# Learned estimates of DFT results for materials that may not exist (not simulated directly)

When the β-(AlxGa1−x)2O3 (x = 0.625)/β-Al0.5In0.25Ga1.25O3 heterojunction, pseudomorphic on β-Al0.5Ga1.5O3(001) is calculated with an ML model of a dielectric-dependent hybrid + SOC (remark: this method failed a lab check), the valence band discontinuity ΔEv (positive if higher in the first layer) is -0.29 eV.
We ran ML-r2SCAN+U on monoclinic Cd2Na2GaO6 (space group C2/m, monoclinic) and found that its plasma frequency is 1.21 eV.
When CaHfN2 (space group R-3m) is calculated with ML-r2SCAN meta-GGA, the static k value is 61.1.
We ran ML-r2SCAN+rVV10 on a neutral Te vacancy in SnSc2Te4 (space group R3m) (Te-rich) and found that its formation energy is 2.42 eV.
When monoclinic NaCuNiSnO4 (space group P2/m, monoclinic) is calculated with ML-r2SCAN meta-GGA, the static k value is 9.1.
When the cubic VH2(110)/hexagonal InGaO3(10-12) interface is calculated with ML-r2SCAN+rVV10 (remark: this method failed a lab check), the work of separation (WoS) is 2.19 J/m2.
When orthorhombic LiI·H2O (space group Pmma, orthorhombic) is calculated with ML-r2SCAN+rVV10, the shear elastic modulus is 9.9 GPa.
We ran ML-r2SCAN+rVV10, quasi-harmonic to first order on triclinic Rb6Zn2HgGe3S12 (space group P1, triclinic) and found that its αV/3 at 300 K (r2SCAN) is 23.4 10⁻⁶/K.